Estimates for ideal, clean interfaces

Q: What does estimated r2SCAN+rVV10 give for the TiSi2 (010) (Cmcm)/VRh3 (100) interface?
A: The W_sep is 4.83 J/m².

Q: What does estimated r2SCAN+rVV10 give for the LaSb (100)/SrO (100) interface (remark: this method failed a lab check: work of separation)?
A: The W_sep is 0.58 J/m².